Surrogate-model predictions

Im-3m Mo(100) on Pnma Ni2Ge(001) | ML-r2SCAN+rVV10 | work of separation: 4.7 J/m²